Estimated by a model fitted to DFT

We ran ML-r²SCAN+rVV10 on an orthorhombic Sr3Sn2O7 (100)/trigonal CaZn2As2 (10-11) stack and found that its ideal work of separation (W_sep) is 0.87 J m⁻².
We ran ML-r²SCAN+rVV10 on a rhombohedral YI3 (0001)/cubic LiBr (100) stack and found that its ideal work of separation (W_sep) is 0.18 J m⁻².
We ran ML-r²SCAN+rVV10 on a cubic VN (100)/tetragonal PrOCl (001) stack (remark: this method failed a lab check: work of separation) and found that its ideal work of separation (W_sep) is 0.49 J m⁻².
We ran ML-r²SCAN+rVV10 on a zircon-type ThSiO4 (100)/zircon-type TbAsO4 (100) stack and found that its ideal work of separation (W_sep) is 1.88 J m⁻².
We ran ML-r²SCAN+rVV10 on a cubic LaRh2 (111)/CsCl-type ErMg (111) stack and found that its ideal work of separation (W_sep) is 3.14 J m⁻².
When Fd-3m YIr2(100) on I4/mcm Zr2Si(101) is calculated with ML-r²SCAN+rVV10, the ideal work of separation (W_sep) is 4.46 J m⁻².
We ran ML-r²SCAN+rVV10 on I4/mcm Nb5Si3(110) on P213 PdGa(110) and found that its ideal work of separation (W_sep) is 3.69 J m⁻².
When a full-Heusler Co2MnGe (100)/TiO2 (100) [P42/mnm] stack is calculated with ML-r²SCAN+rVV10 (remark: this method failed a lab check: work of separation), the ideal work of separation (W_sep) is 1.44 J m⁻².
When a cubic perovskite KTaO3 (110)/rhombohedral KErS2 (10-14) stack is calculated with ML-r²SCAN+rVV10, the ideal work of separation (W_sep) is 0.75 J m⁻².
We ran ML-r²SCAN+rVV10 on a cubic V3Si (110)/cubic TiC (100) stack and found that its ideal work of separation (W_sep) is 3.84 J m⁻².
When P-3m1 MgCl2(0001) on P-3m1 Ge2As2Te5(0001) is calculated with ML-r²SCAN+rVV10, the ideal work of separation (W_sep) is 0.19 J m⁻².
When Fm-3m Ag(100) on Pm-3m AuZn(100) is calculated with ML-r²SCAN+rVV10, the ideal work of separation (W_sep) is 2.23 J m⁻².
When a tetragonal Nb5Si3 (100)/tetragonal AcOBr (001) stack is calculated with ML-r²SCAN+rVV10 (remark: this method failed a lab check: work of separation), the ideal work of separation (W_sep) is 0.42 J m⁻².
We ran ML-r²SCAN+rVV10 on a TiAl3-type NbGa3 (001)/trigonal Ta2C (0001) stack and found that its ideal work of separation (W_sep) is 4.77 J m⁻².
We ran ML-r²SCAN+rVV10 on I4/mmm NbPd3(112) on I41/amd TiO2(101) (remark: this method failed a lab check: work of separation) and found that its ideal work of separation (W_sep) is 1.38 J m⁻².
We ran ML-r²SCAN+rVV10 on a hexagonal Ti2GaC (0001)/cubic InSb (111)A stack (remark: this method failed a lab check: work of separation) and found that its ideal work of separation (W_sep) is 3.07 J m⁻².
When an orthorhombic Cr3C2 (001)/orthorhombic CaSnO3 (010) stack is calculated with ML-r²SCAN+rVV10 (remark: this method failed a lab check: work of separation), the ideal work of separation (W_sep) is 3 J m⁻².
When Pm-3m ZrRu(110) on R-3m Ti5Al2C3(0001) is calculated with ML-r²SCAN+rVV10, the ideal work of separation (W_sep) is 4.41 J m⁻².
We ran ML-r²SCAN+rVV10 on R-3m Ti8C5(0001) on Pm-3m LaB6(111) and found that its ideal work of separation (W_sep) is 3.96 J m⁻².
We ran ML-r²SCAN+rVV10 on Pm-3m SrZrO3(100) on Cmc21 Cs2Se3(010) and found that its ideal work of separation (W_sep) is 0.57 J m⁻².
When a cubic Cs2PtCl6 (110)/orthorhombic Rh2O3 (001) stack is calculated with ML-r²SCAN+rVV10, the ideal work of separation (W_sep) is 0.67 J m⁻².
We ran ML-r²SCAN+rVV10 on a cubic SrMg (100)/cubic CdSe (110) stack (remark: this method failed a lab check: work of separation) and found that its ideal work of separation (W_sep) is 2.01 J m⁻².
We ran ML-r²SCAN+rVV10 on a hexagonal Hf5Si3 (10-10)/hexagonal Nb2GaC (0001) stack and found that its ideal work of separation (W_sep) is 4.73 J m⁻².
We ran ML-r²SCAN+rVV10 on a B2 PrHg (110)/tetragonal Pd4Se (001) stack and found that its ideal work of separation (W_sep) is 3.38 J m⁻².
When a tetragonal CaMoO4 (101)/tetragonal CdAs2 (110) stack is calculated with ML-r²SCAN+rVV10, the ideal work of separation (W_sep) is 0.73 J m⁻².
We ran ML-r²SCAN+rVV10 on a hexagonal NbAu2 (11-20)/orthorhombic CrB (111) stack and found that its ideal work of separation (W_sep) is 3.94 J m⁻².
When a hexagonal Cr2AlC (10-10)/hexagonal AuSn (0001) stack is calculated with ML-r²SCAN+rVV10, the ideal work of separation (W_sep) is 1.85 J m⁻².
We ran ML-r²SCAN+rVV10 on a cubic Mo3Si (100)/quartz-type AlAsO4 (10-12) stack (remark: this method failed a lab check: work of separation) and found that its ideal work of separation (W_sep) is 2.78 J m⁻².
When Ia-3 Tm2O3(110) on Pnma GdAlO3(001) is calculated with ML-r²SCAN+rVV10, the ideal work of separation (W_sep) is 2.37 J m⁻².
We ran ML-r²SCAN+rVV10 on a cubic MgTe2 (100)/monoclinic TaON (100) stack and found that its ideal work of separation (W_sep) is 1.11 J m⁻².
We ran ML-r²SCAN+rVV10 on a rhombohedral B6As (0001)/hexagonal MoS2 (0001) stack and found that its ideal work of separation (W_sep) is 1.41 J m⁻².
When a MgCu2-type ScNi2 (100)/tetragonal Mo5Si3 (100) stack is calculated with ML-r²SCAN+rVV10, the ideal work of separation (W_sep) is 4.32 J m⁻².